Predictions of a model fitted to DFT for known or invented materials (not first-principles results)

Se (P3121, No. 152), substitutional arsenic (AsSe) | ML-HSE06 hybrid DFT (remark: further charges may be stable) | E(0/-) - E_VBM: 0.57 eV
NiCdO2 (R-3m, No. 166), copper on the cadmium site (CuCd) | ML-r2SCAN with HSE06 band edges (remark: further charges may be stable) | E(0/-) - E_VBM: 1.77 eV
Ga2Ge2O7 (Pm), Mg on Ga's site | ML-HSE06 hybrid DFT (remark: further charges may be stable) | E(0/-) - E_VBM: 1.08 eV
Ge4Se3S (P-1, No. 2), boron on the germanium site (BGe) | ML-DD-RSH-CAM (remark: further charges may be stable) | E(0/-) - E_VBM: 0.58 eV
SrSnTeO6 (P312, No. 149), indium on the oxygen site (InO) | ML-HSE06 hybrid DFT (remark: further charges may be stable) | E(0/-) - E_VBM: 3.87 eV
YF3 (Pnma, No. 62), hafnium on the yttrium site (HfY) | ML-r2SCAN with HSE06 band edges (remark: further charges may be stable) | E(0/-) - E_VBM: 9.05 eV
Cu2ZnGeS4 (I-42m, No. 121), lithium on the zinc site (LiZn) | ML-HSE06 hybrid DFT (remark: further charges may be stable) | E(0/-) - E_VBM: 0.09 eV
LaZnPO (P4/nmm, No. 129), lithium on the zinc site (LiZn) | ML-HSE06 hybrid DFT (remark: further charges may be stable) | E(0/-) - E_VBM: 0.00 eV
LiGaSe2 (I-42d), Se vacancy | ML-DD-RSH-CAM (remark: further charges may be stable) | E(0/-) - E_VBM: 3.21 eV
BaZn3TiN4 (Cm, No. 8), zinc on the barium site (ZnBa) | ML-r2SCAN with HSE06 band edges (remark: further charges may be stable) | E(0/-) - E_VBM: 2.29 eV
Sr2AgInS4 (Fmm2), Sr on In's site | ML-HSE06 hybrid DFT (remark: further charges may be stable) | E(0/-) - E_VBM: 0.34 eV
SrAl2Sb2O7 (R32), Li on Sr's site | ML-HSE06 hybrid DFT (remark: further charges may be stable) | E(0/-) - E_VBM: 0.68 eV
In2Ti2O7 (C2/m, No. 12), hydrogen interstitial (H_i) | ML-HSE06 hybrid DFT (remark: further charges may be stable) | E(0/-) - E_VBM: 4.53 eV
RhYSe (P213, No. 198), rhodium-site vacancy (VRh) | ML-HSE06 hybrid DFT (remark: further charges may be stable) | E(0/-) - E_VBM: 0.49 eV
BaLuHO2 (Imma, No. 74), nitrogen on the oxygen site (NO) | ML-r2SCAN with HSE06 band edges (remark: further charges may be stable) | E(0/-) - E_VBM: 1.87 eV
Gd3FeGaS7 (P63, No. 173), cobalt on the gallium site (CoGa) | ML-r2SCAN+rVV10 with HSE06 band edges (remark: further charges may be stable) | E(0/-) - E_VBM: 0.76 eV
Ca4Se3S (Pmn21, No. 31), sulfur-site vacancy (VS) | ML-DD-RSH-CAM (remark: further charges may be stable) | E(0/-) - E_VBM: 4.38 eV
Li2Mg2(SO4)3 (Pbcn, No. 60), nitrogen on the oxygen site (NO) | ML-HSE06 hybrid DFT (remark: further charges may be stable) | E(0/-) - E_VBM: 3.01 eV
BeSiAsP (Cc, No. 9), aluminum on the silicon site (AlSi) | ML-HSE06 hybrid DFT (remark: further charges may be stable) | E(0/-) - E_VBM: 0.05 eV
MgSO3 (Pnma), interstitial O | ML-DD-RSH-CAM (remark: further charges may be stable) | E(0/-) - E_VBM: 4.35 eV
MgTe2O5 (Pbcn, No. 60), antimony on the tellurium site (SbTe) | ML-r2SCAN with HSE06 band edges (remark: further charges may be stable) | E(0/-) - E_VBM: 0.65 eV
Cd3(AsO4)2 (P21/c, No. 14), indium on the cadmium site (InCd) | ML-HSE06 hybrid DFT (remark: further charges may be stable) | E(0/-) - E_VBM: 3.52 eV
BaSbTe3 (P212121, No. 19), barium on the antimony site (BaSb) | ML-r2SCAN with HSE06 band edges (remark: further charges may be stable) | E(0/-) - E_VBM: 0.01 eV
SnS2 (P63mc, No. 186), nitrogen on the sulfur site (NS) | ML-HSE06 hybrid DFT (remark: further charges may be stable) | E(0/-) - E_VBM: 1.39 eV